ML-r²SCAN gives Fe41Co41Zr18 metallic glass (remark: a learned potential made the glass) a material density of 7.88 g cm⁻³. ML-r²SCAN predicts that Sn4Ga2Mn6Th(10-11) surface (#191) has a work function φ of 4.30 eV. ML-GGA-PBEsol gives ScNi2Ti2 (I4/mmm) an electron-phonon resistivity at 300 K of 31.4 μΩ·cm. an ML model of the study of adsorption in HSE06+D4 (starting from r²SCAN's structures) predicts that V4Ti2O9(0001) surface (#165) has a HSE06-D4 adsorption energy of OH of -1.53 eV. ML-r²SCAN with HSE06 band edges predicts that the point defect N_O in MgSrO2 (#63) (under the most favorable growth conditions for the defect) (remark: further charges may be stable) has a defect formation enthalpy with the Fermi energy at midgap of 1.36 eV. ML-r²SCAN gives a dilute Al solute in Pd (#194) a solution enthalpy referenced to the pure solute element of -2.67 eV. ML-r²SCAN gives Zn2Au4Ti3(3 1 -2) surface (#12) a work function φ of 4.40 eV. ML-r²SCAN predicts that Fe66Co14P12Zr8 metallic glass (remark: a learned potential made the glass; the modulus is about 15% above a fully relaxed glass's) has a Young's modulus of elasticity of 142 GPa. ML-HSE gives MnNdCsS3 (#63) (remark: 4f levels left out) a predicted band gap of 3.09 eV. ML-r²SCAN+rVV10 with HSE06 band edges gives a Pm-3m YPt3(111) contact to P2_12_12_1 BaSiO3(001) (remark: this method failed a lab check) a Schottky barrier to the conduction band of 2.03 eV. ML-r²SCAN+rVV10 with HSE06 band edges gives P4_2/nmc ZrO2(001) on P6_3mc CdS(11-20) a valence band offset of ZrO2 with respect to CdS of -1.94 eV. ML-HSE predicts that the point defect V_S in Ag6Ga4Al2Te9S3 (#148) (remark: further charges may be stable) has a (0/−) thermodynamic transition level above the valence band edge of 1.18 eV.